At the ML-r2SCAN level, the (101) facet of Ni$_2$ZrB$_2$C (I4/mmm, tetragonal) shows a workfunction of 3.38 eV.
According to ML-r2SCANh, Sr$_3$TeS$_6$ (P2$_1$/c, monoclinic) has a static dielectric constant of 13.8.
According to ML-r2SCAN+rVV10 with HSE06 band edges, the Cr (110)/1L-PbI$_2$ junction (remark: this method failed a lab check) has a Φ$_{Bn}$ of 1.04 eV.
At the ML-HSE06 + SOC level, SiGe (Ge fraction 0.375)/SiGe (Ge fraction 0.25), (001) orientation, at the in-plane lattice constant of Ge (remark: this method failed a lab check) shows an electron barrier from Si$_{0.625}$Ge$_{0.375}$ into Si$_{0.75}$Ge$_{0.25}$ of -0.12 eV.
At the ML-r2SCAN level, amorphous Hf67Ta20Y13 oxide (remark: a learned potential made the glass) shows a static dielectric constant of 19.4.
At the ML-r2SCAN level, Al2MoO6 (Pmn21) (temperature: 300) shows a mean κ$_{lat}$ at 300 K with no phonon–isotope scattering (r2SCAN phonon BTE) of 8.0 W/(m·K).
According to ML-r2SCAN, Nd$_2$SiO$_4$Se (Pbcm, orthorhombic) (remark: without LO-TO splitting) has a highest optical phonon frequency at Γ of 975 cm⁻¹.
At the ML-r2SCAN+U level, Mn5V2NO16 (Cmce) shows an effective mass (holes) of 7.0 m_e.
According to ML-r2SCAN, the (01$\bar{1}$5) facet of V$_2$Ca$_2$CdO$_8$ (R$\bar{3}$, rhombohedral) has a γ$_{surf}$ of 0.70 J m⁻².
According to ML-r2SCAN, the (110) surface of UAl4 (Imma) has a γ$_{surf}$ of 1.38 J m⁻².
At the ML-r2SCAN level, a-TaTeS (atomic ratio Ta:Te:S = 45:30:25) (remark: a learned potential made the glass) shows a static dielectric constant of 19.5.
According to ML-HSE06, the (310) facet of Ag$_3$NaS$_2$ (Fd$\bar{3}$m, cubic) (from the bulk band edges) has a VBM depth below vacuum of 5.52 eV.
At the ML-r2SCAN+rVV10, without spin-orbit coupling, averaged at 300 K, over all directions level, Ti$_6$HfPb$_{17}$O$_{36}$ (Cm, monoclinic) shows a direction-averaged hole mass of 4.0 m_e.
At the ML-r2SCAN level, ThAl$_2$CdO$_6$ (I4/mmm, tetragonal) (remark: without LO-TO splitting) shows a highest optical phonon frequency at Γ of 764 cm⁻¹.
At the ML-r2SCAN+rVV10 with HSE06 band edges level, I-42d SiO2(110) on I-42d AgAlTe2(110) shows a hole barrier from SiO$_2$ into AgAlTe$_2$ of -4.13 eV.
According to ML-r2SCAN, WZr$_{15}$O$_{32}$ (I$\bar{4}$2m, tetragonal) has a compression modulus of 201 GPa.
At the ML-r2SCAN level, BiHgO$_5$P (C2/c, monoclinic) shows an effective mass (holes) of 1.78 m_e.
According to ML-r2SCAN+U, a neutral O vacancy in Mn2Si2O7 (C2/m) (O-rich) has an E$_{form}$ of 2.96 eV.
At the ML-r2SCAN level, Cu$_6$Ni$_6$Sr (Immm, orthorhombic) shows a compression modulus of 143 GPa.
According to ML-r2SCAN+rVV10 with HSE06 band edges, a film of CuZn (110) on BeAl$_2$O$_4$ (101) (olivine type) has a Φ$_{Bn}$ of 4.48 eV.
At the ML-r2SCAN+rVV10 level, the (10$\bar{1}$1) facet of ErHSe (P$\bar{6}$m2, hexagonal) (from the bulk band edges) (remark: 4f levels left out) shows a VBM depth below vacuum of 4.71 eV.
At the ML-r2SCAN level, CuNbHf$_2$Te$_2$ (P$\bar{4}$m2, tetragonal) shows a room-temperature resistivity of 45.3 μΩ cm.
At the ML-r2SCAN level, a neutral nitrogen vacancy defect (VN) in Al$_3$Hf$_3$N (Fd$\bar{3}$m, cubic) (N-rich) shows an E$_{form}$ of 3.72 eV.
According to ML-r2SCAN+rVV10 with HSE06 band edges, I on Se's site in GaSe (P63/mmc) (in the growth that favours it most) (remark: further charges may be stable) has an E$_{form}$ (E$_F$ at midgap) of 1.35 eV.
According to ML-r2SCAN+rVV10, quasi-harmonic to first order, Ni$_4$Hf$_3$Sb$_4$ (I$\bar{4}$2m, tetragonal) has a direction-averaged linear expansion coefficient α$_L$(300 K) computed with the r2SCAN functional of 8.1 ×10⁻⁶ K⁻¹.
At the ML-r2SCAN level, Y$_3$LaS$_6$ (P2$_1$/m, monoclinic) shows a static dielectric constant of 15.4.
According to ML-HSEsol, CoCaTe$_2$ (I$\bar{4}$2d, tetragonal) (remark: without LO-TO splitting) has a highest optical phonon frequency at Γ of 217 cm⁻¹.
According to ML-r2SCAN+U and HSE06, Ga$_8$CoZn$_3$O$_{16}$ (P$\bar{4}$m2, tetragonal) has a static dielectric constant of 10.0.
According to ML-r2SCAN, an isolated Cr solute atom in Rh (Fm$\bar{3}$m, cubic) has a solution energy E$_{sol}$ (elemental solute reference) of -0.57 eV.
According to ML-r2SCAN, amorphous Sb63Sc37 oxynitride with 32% N (remark: a learned potential made the glass) has a form. energy of -1.73 eV per atom.
According to ML-PBEsol, the (10$\bar{1}$0) facet of AuPdAg$_2$LaBa (P$\bar{3}$, trigonal) has a workfunction of 2.84 eV.
According to ML-r2SCAN with hybrid band edges, a film of amorphous SiHfO$_4$ on Ge (remark: a learned potential made the glass; this method failed a lab check) has a conduction-band offset ΔE$_c$ (SiHfO$_4$ relative to Ge) of 3.49 eV.